Estimated by a model fitted to DFT

* fcc Pb (100) covered by hexagonal Ti₂AlC (0001): estimated r2SCAN+rVV10 work of separation per unit area 2.61 J m-2